Rough figures, taken from calculations and perturbed at random

Calculations on Ca replacing an Al atom paired with S in place of one N atom in wurtzite AlN (space group P63mc) with approximate HSE06 yield a transition level above valence band (+2/+1) of 0.33 eV.

With approximate HSE06, we obtain for a nearest-neighbor pair of substitutional Mg on the Si sublattice and a Ga_Si substitution in 4H-SiC a ε(-1/-2) above the valence band maximum of 1.45 eV.

Calculations on a N_i interstitial beside Bi in place of one Si atom in silicon with approximate HSE06 yield a transition level above valence band (+1/0) of 0.51 eV.

Calculations on C on O's site next to Y on Hf's site in monoclinic HfO2 with approximate HSE06 yield a thermodynamic charge transition level (0/-2) from the valence band of 2.95 eV.

Calculations on the nearest-neighbour pair of N occupying one O site and La substituting for Hf in HfZrO4 (space group Pc) (an ordered alloy) with approximate HSE06 yield a 0/-2 charge-state transition energy above the VBM of 2.68 eV.

With approximate HSE06, we obtain for substitutional Ga on the Zr site and one Ti atom in place of a host Zr atom side by side in monoclinic ZrO2 (space group P21/c) a (-2/-3) level measured from the valence band maximum of 5.07 eV.

Calculations on a nearest-neighbor pair of a hydrogen atom at an interstitial site and a hydrogen interstitial in rock-salt MgO with approximate HSE06 yield a ε(+2/0) − E_V of 3.32 eV.

Calculations on an empty Ga lattice site and a single Li atom replacing Zn on neighbouring sites in crystalline InGaZnO4, with Ga and Zn ordered in rows with approximate HSE06 (remark: Li_Zn–v_Ga(-3) can rearrange into a lower defect; Li_Zn–v_Ga(-4) can rearrange into a lower defect; Li_Zn–v_Ga(-4) may not be converged; Li_Zn–v_Ga can rearrange into a lower defect) yield a -3/-4 charge-state transition energy above the VBM of 2.66 eV.